Machine-learning estimates, not calculations

According to surrogate r2SCAN+rVV10, the orthorhombic Cu3Ge(100)/hexagonal Nb2AlC(0001) interface has a work of separation of 4.24 J m-2.

According to surrogate r2SCAN+rVV10, the cubic PtP2(110)/cubic SrTiO3(110) interface has a work of separation of 1.24 J m-2.

According to surrogate r2SCAN+rVV10, I4/mmm HfH2(101) on Im-3m Mo(110) has a work of separation of 3.61 J m-2.

According to surrogate r2SCAN+rVV10, the orthorhombic CaTi2O4(001)/cubic Na(110) interface has a work of separation of 0.57 J m-2.

At the surrogate r2SCAN+rVV10 level, the orthorhombic Cu2MgSiSe4(110)/orthorhombic InPO4(010) interface shows a work of separation of 0.61 J m-2.

At the surrogate r2SCAN+rVV10 level, the orthorhombic CaAg(010)/cubic Li3Sb(111) interface (remark: this method failed a lab check: work of separation) shows a work of separation of 0.92 J m-2.

According to surrogate r2SCAN+rVV10, the cubic Ti3AlC(111)/cubic HfB12(111) interface has a work of separation of 7.31 J m-2.

According to surrogate r2SCAN+rVV10, the orthorhombic Ir2Si(001)/cubic TmAu(100) interface has a work of separation of 4.08 J m-2.

At the surrogate r2SCAN+rVV10 level, the cubic Co(111)/cubic KZnF3(100) interface (remark: this method failed a lab check: work of separation) shows a work of separation of 1 J m-2.

According to surrogate r2SCAN+rVV10, the tetragonal Sn(101)/tetragonal NdOBr(001) interface (remark: this method failed a lab check: work of separation) has a work of separation of 0.25 J m-2.

According to surrogate r2SCAN+rVV10, the hexagonal Ru(0001)/rhombohedral Ga2O3(0001) interface (remark: this method failed a lab check: work of separation) has a work of separation of 1.58 J m-2.

According to surrogate r2SCAN+rVV10, the hexagonal RhTe(10-11)/cubic LaH2(111) interface has a work of separation of 1.73 J m-2.

At the surrogate r2SCAN+rVV10 level, P4/mmm BaNb4O6(100) on I41/amd YSi2(001) shows a work of separation of 2.19 J m-2.

According to surrogate r2SCAN+rVV10, the orthorhombic Na2PtO2(011)/monoclinic BaBiO3(10-1) interface has a work of separation of 0.91 J m-2.

According to surrogate r2SCAN+rVV10, Pm-3m NdZn(111) on Cmc21 Ag5SbS4(010) (remark: this method failed a lab check: work of separation) has a work of separation of 2.41 J m-2.

According to surrogate r2SCAN+rVV10, the hexagonal Ti(0001)/cubic Cu3Au(100) interface has a work of separation of 4.34 J m-2.

According to surrogate r2SCAN+rVV10, the cubic PrH2(111)/orthorhombic GdAlO3(110) interface (remark: this method failed a lab check: work of separation) has a work of separation of 1.38 J m-2.

At the surrogate r2SCAN+rVV10 level, the tetragonal Hf3Ge(110)/cubic Ta(110) interface shows a work of separation of 4.42 J m-2.

At the surrogate r2SCAN+rVV10 level, the hexagonal NbB2(0001)/monoclinic MoO2(010) interface shows a work of separation of 3.63 J m-2.

At the surrogate r2SCAN+rVV10 level, P4/mmm K2PdCl4(001) on Pnma PbBr2(100) shows a work of separation of 0.18 J m-2.

At the surrogate r2SCAN+rVV10 level, the cubic InTe(100)/cubic Pd(111) interface shows a work of separation of 2.25 J m-2.

At the surrogate r2SCAN+rVV10 level, the rhombohedral Sb(0001)/cubic LaMg3(100) interface shows a work of separation of 1.51 J m-2.

According to surrogate r2SCAN+rVV10, the orthorhombic Pt2Ge3(100)/hexagonal Tc(10-10) interface has a work of separation of 3.47 J m-2.

According to surrogate r2SCAN+rVV10, the hexagonal Ti(10-10)/rhombohedral Bi2GeTe4(0001) interface (remark: this method failed a lab check: work of separation) has a work of separation of 2.35 J m-2.